Learned estimates of DFT results for real and hypothetical materials (not calculations).

- hexagonal RbRaZn₃As₃ (P-6m2): ML-r²SCAN+rVV10 energy separation between the two lowest conduction bands 0.42 eV
- Ag2LaLuTe4 (I-42m): ML-r²SCAN+rVV10 energy separation between the two lowest conduction bands 0.16 eV
- triclinic C₁₇H₁₅N₃O₄S (P-1): ML-r²SCAN+rVV10 energy separation between the two lowest conduction bands 0.07 eV
- tetragonal Ho₆Al₂CdP₆S₂₂ (P4/m): ML-r²SCAN energy separation between the two lowest conduction bands 0.02 eV
- tetragonal Na₂CuCl₅ (I4/m): ML-r²SCAN+rVV10 energy separation between the two lowest conduction bands 3.14 eV
- tetragonal CsCa₂Nb₃O₁₀ (P4/mmm): ML-r²SCAN energy separation between the two lowest conduction bands 0.45 eV
- monoclinic Y(NO₃)₃ (P2₁/c): ML-r²SCAN+rVV10 energy separation between the two lowest conduction bands 0.02 eV
- V2Ag3SbO9 (Fd-3m): ML-r²SCAN energy separation between the two lowest conduction bands 0.01 eV
- monoclinic ordered Rb₀.₅K₁.₅InI₃ (C2/m): ML-r²SCAN+rVV10 energy separation between the two lowest conduction bands 0.37 eV
- trigonal CsCr(SO₄)₂ (P-3): ML-r²SCAN energy separation between the two lowest conduction bands 0.08 eV
- trigonal Rb₃TlBr₃F₃ (P-3): ML-r²SCAN+rVV10 energy separation between the two lowest conduction bands 3.31 eV
- triclinic Si₁₀H₁₂BrNO₃S (P-1): ML-r²SCAN+rVV10 energy separation between the two lowest conduction bands 0.11 eV
- Ag2PtF6 (P21/c): ML-r²SCAN energy separation between the two lowest conduction bands 0.01 eV
- rhombohedral RbPt₂(PO₄)₃ (R-3): ML-r²SCAN energy separation between the two lowest conduction bands 0.03 eV
- orthorhombic Ho₃ScSe₆ (Cmc2₁): ML-r²SCAN energy separation between the two lowest conduction bands 0.04 eV
- trigonal TlAg₂Sb₃Te₃O₃ (P3m1): ML-r²SCAN energy separation between the two lowest conduction bands 0.38 eV
- orthorhombic NiTe₂O₅ (Pbcn): ML-r²SCAN energy separation between the two lowest conduction bands 0.13 eV
- rhombohedral Rb₂Si₃O₇ (R-3m): ML-r²SCAN energy separation between the two lowest conduction bands 1.62 eV
- trigonal Mg₃TeSe₂ (P-3m1): ML-r²SCAN+rVV10 energy separation between the two lowest conduction bands 1.90 eV
- monoclinic SbSe₂ (Cm): ML-r²SCAN+rVV10 energy separation between the two lowest conduction bands 0.59 eV
- trigonal ordered Sr₃TiSn₀.₅Ge₁.₅O₉ (P-3m1): ML-r²SCAN energy separation between the two lowest conduction bands 0.01 eV
- tetragonal Sr₂PF (I4₁/amd): ML-r²SCAN+rVV10 energy separation between the two lowest conduction bands 0.14 eV
- orthorhombic Sr₂YGaS₅ (Cmc2₁): ML-r²SCAN energy separation between the two lowest conduction bands 0.30 eV
- monoclinic C₁₂H₁₆Cl₂O₅ (Pm): ML-r²SCAN+rVV10 energy separation between the two lowest conduction bands 0.04 eV
- SnAs2S4 (R-3m): ML-r²SCAN+rVV10 energy separation between the two lowest conduction bands 0.28 eV
- TaF5 (C2/m): ML-r²SCAN+rVV10 energy separation between the two lowest conduction bands 0.05 eV
- tetragonal GaVO₄ (I-4m2): ML-r²SCAN energy separation between the two lowest conduction bands 0.49 eV
- orthorhombic RbTmSiS₄ (P2₁2₁2₁): ML-r²SCAN+rVV10 energy separation between the two lowest conduction bands 0.02 eV
- monoclinic Rb(H₃VO₄)(H₂VO₄) (P2₁/c): ML-r²SCAN energy separation between the two lowest conduction bands 0.00 eV
- triclinic C₃₂H₂₈N₂O₆Se₂ (P-1): ML-r²SCAN+rVV10 energy separation between the two lowest conduction bands 0.25 eV
- orthorhombic Fr₃Cs₃Ga₂Pd₅F₃₀ (P2₁2₁2₁): ML-r²SCAN energy separation between the two lowest conduction bands 0.00 eV
- monoclinic TaOCl₃ (P2₁/c): ML-r²SCAN+rVV10 energy separation between the two lowest conduction bands 0.00 eV